Surrogate-model predictions

When Gd$_{2}$BiO$_{2}$ (001) on HfW$_{2}$ (111) is calculated with ML-estimated r2SCAN+rVV10, the work of separation per unit area is 3.36 J/m2.

When IrGe$_{4}$ (0001) on VTc (110) is calculated with ML-estimated r2SCAN+rVV10, the work of separation per unit area is 3.78 J/m2.